{"formula": "Sr0.5Pb0.5Zr0.25Ti0.75O3/KNbO3 heterostructure on a (001) Sr0.5Pb0.5TiO3 substrate", "xc": "an ML model of a dielectric-dependent hybrid + SOC", "remark": "this method failed a lab check", "valence band discontinuity ΔE_v (positive if higher in Sr0.5Pb0.5Zr0.25Ti0.75O3) [eV]": 0.98}
{"formula": "BaY2GeO6", "sg": "Pc, #7", "xc": "ML-DFT-HSE06", "predicted E_g [eV]": 5.59}